Estimates for ideal, clean interfaces

Formula	Functional	Remark	Work of separation [J/m²]
PrMg(100)/Cu3Au(110) interface	ML-r2SCAN+rVV10	-	2.68
P-31c Ti3O(10-10) on P2/c InTaO4(010)	ML-r2SCAN+rVV10	this method failed a lab check: work of separation	3.31
I4/mcm Ta2Ni(110) on P6/mmm YCo5(11-21)	ML-r2SCAN+rVV10	-	4.71
Hf5Ge3(10-10)/SrY2O4(001) interface	ML-r2SCAN+rVV10	this method failed a lab check: work of separation	2.06
Pm-3m ScPt(110) on F-43m AlP(100)	ML-r2SCAN+rVV10	this method failed a lab check: work of separation	1.98
NiMnSb(100)/Pd3Sn(111) interface	ML-r2SCAN+rVV10	-	2.84
Cmcm FeAl6(100) on P4/mbm Hf3Ge2(110)	ML-r2SCAN+rVV10	-	3.27
Mo-terminated Mo2B(001) covered by Cu3Au(111)	ML-r2SCAN+rVV10	this method has passed no lab check, and failed one on pairs that react	3.86
CrB4(001)/Mo2GaC(0001) interface	ML-r2SCAN+rVV10	-	5.63
LaGaO3(001)/hexagonal GaN(11-20) interface	ML-r2SCAN+rVV10	-	1.61
Ba2Nb5O9(001)/β-W(110) interface	ML-r2SCAN+rVV10	-	2.31
Hf5Ge3(0001)/GeSe(100) interface	ML-r2SCAN+rVV10	this method failed a lab check: work of separation	2.33
V-terminated V3Si(001) covered by Cr(110)	ML-r2SCAN+rVV10	this method has passed no lab check, and failed one on pairs that react	4.15
P-42m AgIn5Se8(001) on Cmc21 BaZnF4(110)	ML-r2SCAN+rVV10	-	0.31
Ru(0001)/Na2PtO2(011) interface	ML-r2SCAN+rVV10	this method failed a lab check: work of separation	0.85
Fd-3m HfW2(100) on Pm-3n Mo3Ge(100)	ML-r2SCAN+rVV10	-	5.33
BaSnO3(110)/MgMoO4(110) interface	ML-r2SCAN+rVV10	-	0.98
Cu(110)/BaF2(110) interface	ML-r2SCAN+rVV10	this method failed a lab check: work of separation	0.55
P-4m2 AlInP2(100) [zincblende (110)] on Pbcn CaNb2O6(100)	ML-r2SCAN+rVV10	-	0.61
Fm-3m Yb(100) on Fm-3m ThSe(100)	ML-r2SCAN+rVV10	-	1.01
YGa2(10-11)/NiS(11-20) interface	ML-r2SCAN+rVV10	-	2.1
Nb3Te(111)/Ir(100) interface	ML-r2SCAN+rVV10	-	5.38
Pm-3m NbIr3(100) on I4/mcm CuAl2(101)	ML-r2SCAN+rVV10	-	4.89
Pm-3m TiTc(110) on R-3c Ga2O3(0001)	ML-r2SCAN+rVV10	this method failed a lab check: work of separation	2.21